To the reader: each result here is what a machine-learned model estimates the named functional would give, not a calculation or measurement. Some random noise has been added.

Property: pair binding energy (energy released on pairing) for neutral pair from neutral constituents; system: Br on As's site next to interstitial Nb in zinc-blende AlAs (F-43m); ML-HSE06 hybrid DFT value: 0.62 eV.
We report the ML-r2SCAN meta-GGA segregation energy (best interface site versus semiconductor bulk, negative values favour pile-up) for one Ta atom in an interstitial position at the interface that Si (111) forms with WGe$_{2}$ (MoSi2 type) (remark: an idealized interface) as -1.9 eV.
Evaluating the binding energy (positive if they attract) (between neutral defects) for a complex of interstitial Co and interstitial Au (Co<sub>i</sub>–Au<sub>i</sub>) in zinc-blende SiGe (ordered alloy phase) with ML-HSE06 hybrid DFT gives about 1.0 eV.
The ML-r2SCAN meta-GGA number for the work of separation after relaxation of a film of W (110) on LaAlO$_{3}$ (10$\bar{1}$4) with S at 7.4 atoms per nm² at the interface (remark: not checked against measurements) is 0.26 J/m2.
Going by ML-r2SCAN meta-GGA, the segregation energy (best interface site versus semiconductor bulk, negative values favour pile-up) for an interface between Nb and Si (100) containing an extra Pt atom between lattice sites (remark: an idealized interface) should be -3.0 eV.
Applied to Ag (111) on tetragonal zirconia-structured ZrO$_{2}$ (001) with 8.5e14 atoms/cm² of B trapped beneath the film (remark: not checked against measurements), ML-r2SCAN meta-GGA gives the relaxed separation work (lower of the values for leaving the impurity on the film or on the substrate) as 0.46 J/m2.
Based on ML-r2SCAN meta-GGA, the interface segregation energy (lowest-energy interface site minus semiconductor bulk site) for B on the Ge sublattice at the interface that Ge (111) forms with Mo$_{2}$B (remark: an idealized interface) is estimated at -0.96 eV.
Method: ML-HSE06 hybrid DFT; property: binding energy (positive if they attract) (between neutral defects); structure: the Li_i-Mn_i complex in tetragonal strontium titanium oxide; value: about 1.1 eV.
Checked the ML-HSE06 hybrid DFT binding energy (positive if they attract) (between neutral defects) for the Co_Ge–Mn_i pair in diamond-cubic Ge and got 1.8 eV.
Property: segregation energy (final minus initial energy as the dopant leaves the semiconductor interior for the best interface site); system: Zn at an interstitial site at the interface between Pt$_{3}$Sn and Si (100) (remark: an idealized interface); ML-r2SCAN meta-GGA value: -2.8 eV.
In the ML-r2SCAN meta-GGA description of Cu at an interstitial site at the interface of a-Ta$_{0.7}$Ga$_{0.3}$O$_{2.2}$ on Si (100) (remark: an idealized interface; a learned potential made the glass), the segregation energy (negative when the best interface site is more stable than a site inside the semiconductor) is -0.43 eV.
With exchange and correlation described by ML-r2SCAN+rVV10, the work of separation (relaxed, with the impurity staying on whichever surface gives the lower energy) for an overlayer of Pt (001) on RuO$_{2}$ (101) with P at a dose of 9.6e14 cm^-2 at the buried interface (remark: this method has passed no lab check, and failed one on pairs that react) is 2.6 J/m2.
In this work, the binding energy (positive if they attract) (between neutral defects) for Mg on Ge's site next to Sn on Ge's site in alpha-quartz GeO2 (P3121) at the ML-HSE06 hybrid DFT level is about 0.68 eV.
In ML-HSE06 hybrid DFT, the neutral-interstitial binding energy associated with the defect in elemental silicon (Si) made by adding C at an interstitial site to the Ga3V cluster is 4.48 eV.
For Cr at an interstitial site bound to the Sb2V complex in diamond cubic Si (Fd-3m) (remark: all defects neutral), the ML-HSE06 hybrid DFT incremental interstitial binding energy is 2.42 eV.
With exchange and correlation described by ML-r2SCAN meta-GGA, the relaxed film-substrate work of separation for the Cd (0001)/B-terminated NbB$_{2}$ (0001) interface with 8.6e14 C atoms per square centimetre (remark: not checked against measurements) is about 0.4 J/m2.
Method: ML-r2SCAN meta-GGA; property: interfacial segregation energy (energy at the preferred interface site, taking the semiconductor interior as zero); structure: interstitial Cu located at the Si (100)/Ni boundary (remark: an idealized interface); value: -1.91 eV.
